Within ML-r2SCAN meta-GGA, monoclinic Cu2GaAlO2S2 (space group C2, no. 5) is found to have an optical polarizability of 17.4 Å³ per formula unit.
NaBiSe2 (space group C2/c) (at 300 K) was studied in ML-r2SCAN+rVV10, where its median lifetime of heat-carrying phonons equals 7.3 ps.